| compound | functional | remark | work of separation (WoS) [J m-2] |
|---|---|---|---|
| ScSb (100) on CaI₂ (0001) | ML-r²SCAN+rVV10 | this method failed a lab check | 0.23 |
| trigonal Si₃N₄ (101̄0) on La₂Zr₂O₇ (110) | ML-r²SCAN+rVV10 | this method failed a lab check | 2.03 |